Output of a DFT surrogate for materials that may not exist.

ML-hybrid DFT (HSE06) gives amorphous scandium silicon lanthanum yttrium oxynitride (Si/(Sc+Si+La+Y) = 0.25, La/(Sc+Si+La+Y) = 0.15, Y/(Sc+Si+La+Y) = 0.03, N/(N+O) = 0.17) (remark: a learned potential made the glass) a predicted Eg including tail states of 4.3 eV.